Approximate values: calculated results with some random noise added.

Applied to the N_P-N_P complex in indium monophosphide (InP), approximate HSE06 hybrid DFT gives the E_bind (Fermi level at the valence band maximum, positive means attraction) as -0.3 eV.
Entry for Fm-3m Rb2S(111) on Fm-3m Li2O(111): approximate r2SCAN+rVV10 with HSE06 band edges VBO (Rb2S relative to Li2O) = about 1.08 eV.
The approximate HSE06 hybrid DFT prediction for the metastable (+1/0) donor level below the conduction band of the W_Hf-C_O complex in ordered Hf0.5Zr0.5O2 (Pc, ordered mixed crystal) is 3.25 eV.
The approximate r2SCAN (VASP, relaxed) segregation energy relative to the bulk for Sb for Si in plane 2 (site 2, with 1 Zr and 4 Si as neighbours) at a contact of amorphous Zr0.50Si0.50 on Si, sample 2 is -1.06 eV.
The value we adopt for the approximate HSE06 hybrid DFT E_bind (N_O (q = +4) + Zr_Sc (q = +1) → (N_O-Zr_Sc) (q = +5), positive means attraction) of the Zr_Sc-N_O complex in cubic scandium sesquioxide (Ia-3) (remark: N_O–Zr_Sc(+5) has rearranged away from the named sites; N_O–Zr_Sc(+5) may not be converged) is -0.95 eV.
The approximate r2SCAN+rVV10 prediction for the unrelaxed separation energy per unit area of monolayer WSSe (S side down) on HfN(100) is 0.89 J m-2.
Note on WC in contact with Ga2AsSb(001) (remark: this method failed a lab check: a barrier's change between two contacts on one III–V crystal; this method failed a lab check: a barrier's change between two nitrides or other such compounds on Si or Ge): electron injection barrier with approximate r2SCAN with HSE06 band edges is -0.50 eV.
The E_bind (neutral defects, positive means attraction) for the Si_Hf-C_O complex in monoclinic hafnium(IV) oxide (P21/c), according to approximate HSE06 hybrid DFT, is about 2.58 eV.
In the approximate r2SCAN+rVV10 with HSE06 band edges description of AgTaF6(001) grown on Sc2O3(100), the VBO (AgTaF6 relative to Sc2O3) is about -0.8 eV.
The approximate r2SCAN meta-GGA functional places the band offset shift (Si0.5Ge0.5 − Si) for Pb replacing Ge or Si at the interface between Si0.5Ge0.5 and the Si(111) substrate (2D concentration of 1.95×10¹⁴ atoms per cm²) (remark: the alloy is an ordered stand-in) at 0.0 eV.
The approximate r2SCAN meta-GGA prediction for the relative energy of the most stable configuration found at 4.54 Å separation (q = -3, closest pair set to zero) of the Sr_Hf-Sc_Hf complex in monoclinic hafnium(IV) oxide (P21/c) is about -0.02 eV.
Checked the approximate r2SCAN+rVV10 with HSE06 band edges CBO (LaAlO3 relative to AlP) for rhombohedral LaAlO3(10-14) grown on AlP(110) and got 0.27 eV.
Our approximate r2SCAN meta-GGA estimate of the interfacial segregation energy relative to bulk GaAs for the Al0.25Ga0.75As/GaAs(001) heterojunction with an interfacial Cu interstitial (2D concentration of 1.56×10¹⁴ atoms per cm²) is about -0.1 eV.
